Estimated by a model fitted to DFT

| crystal | space group | system | theory | remark | result |
|---|---|---|---|---|---|
| 4H-SiC | - | carbon monovacancy paired with potassium in an interstitial position | ML-HSE06 | shallow levels aren't counted | (0/-1) acceptor level above the valence band 2.17 eV |
| alpha-quartz GeO2 | P3121 | beryllium incorporated on the germanium sublattice paired with tin incorporated on the germanium sublattice | estimated HSE06 | shallow levels aren't counted | (-1/-2) double acceptor level above the valence band 2.91 eV |
| h-BN | - | gallium incorporated on the boron sublattice paired with a nitrogen antisite on the boron site | estimated HSE06 | shallow levels aren't counted | (+1/0) donor level above the valence band 2.01 eV |
| alpha-quartz SiO2 | P3221 | interstitial K next to interstitial O | ML-HSE06 | shallow levels aren't counted | (0/-1) acceptor level above the valence band 3.25 eV |
| monoclinic Ga2O3 | - | fluorine in an interstitial position paired with hydrogen in an interstitial position | surrogate HSE06 | shallow levels aren't counted | (+1/0) donor level above the valence band 0.7 eV |
| bixbyite In2O3 | Ia-3 | lithium incorporated on the indium sublattice paired with titanium incorporated on the indium sublattice | surrogate HSE06 | shallow levels aren't counted | (+2/+1) double donor level above the valence band 0.32 eV |
| A-La2O3 | - | carbon incorporated on the oxygen sublattice paired with tungsten incorporated on the lanthanum sublattice | ML-predicted HSE06 | shallow levels aren't counted | (+5/+3) transition level above the valence band 2.51 eV |
| c-Si | - | substitutional palladium paired with copper in an interstitial position | estimated HSE06 | shallow levels aren't counted | (+1/0) donor level above the valence band 0.48 eV |
| zinc blende Si0.5Ge0.5 | F-43m | arsenic incorporated on the germanium sublattice paired with gold incorporated on the germanium sublattice, ordered alloy | ML-estimated HSE06 | shallow levels aren't counted | (-1/-2) double acceptor level above the valence band 1.07 eV |
| wurtzite BeO | P63mc | chlorine in an interstitial position paired with hydrogen in an interstitial position | ML-predicted HSE06 | shallow levels aren't counted | (0/-2) transition level above the valence band 6.81 eV |
| monoclinic ZrO2 | - | sodium incorporated on the zirconium sublattice paired with fluorine in an interstitial position | ML-predicted HSE06 | shallow levels aren't counted | (-1/-2) double acceptor level above the valence band 1.26 eV |
| hexagonal GaN | - | zirconium incorporated on the gallium sublattice paired with a gallium interstitial | estimated HSE06 | shallow levels aren't counted | (+2/+1) double donor level above the valence band 2.79 eV |
| alpha-Al2O3 | R-3c | As on O's site next to Ga on O's site | ML-estimated HSE06 | shallow levels aren't counted | (+6/+4) transition level above the valence band 0.72 eV |
| zinc blende GaSb | - | fluorine incorporated on the antimony sublattice paired with rhenium incorporated on the gallium sublattice | estimated HSE06 | shallow levels aren't counted | (0/-1) acceptor level above the valence band 0.68 eV |
| cubic Sc2O3 | Ia-3 | bromine incorporated on the oxygen sublattice paired with chromium in an interstitial position | estimated HSE06 | shallow levels aren't counted | (+4/+3) transition level above the valence band 1.59 eV |
| HfO2 | Pca21 | Ta on Hf's site next to interstitial C | ML-predicted HSE06 | shallow levels aren't counted | (-3/-5) transition level above the valence band 5.6 eV |